About these data: all values are estimated by a machine-learned model of the named method and are neither calculated nor measured. Some random noise has been added.

As for Al-terminated Ti3AlC2(0001) coated with Ir(111), with 7.0 sulfur atoms per square nanometre at the boundary (remark: not checked against measurements), the relaxed separation energy per unit area with estimated r²SCAN comes out at about 0.85 J m-2.
Using estimated r²SCAN, we find that the relaxed film-substrate work of separation for the Na(110)/Si-terminated CoSi(111) junction incorporating an amount of titanium equivalent to 1/2 ML (remark: not checked against measurements) is 1.2 J m-2.
Checked the estimated r2SCAN+rVV10 work of separation after relaxation for the Mg(0001)-on-Ti-terminated Ti2AlN(0001) interface carrying 2/3 ML of boron (remark: this method has passed no lab check, and failed one on pairs that react) and got about 2.6 J m-2.
As for the Cu(111)-on-B-terminated NbB2(0001) interface carrying 1.2e15 atoms/cm² of zirconium (remark: not checked against measurements), the relaxed separation work with estimated r²SCAN comes out at about 3.6 J m-2.
According to estimated r²SCAN, the work of separation (relaxed separated slabs minus the joined interface, per unit area, with the impurity on its preferred side) for Pt(111) deposited over boron impurities at 9.7e14 cm⁻² on La-terminated La2SiO5(010) (remark: not checked against measurements) equals 1.53 J m-2.
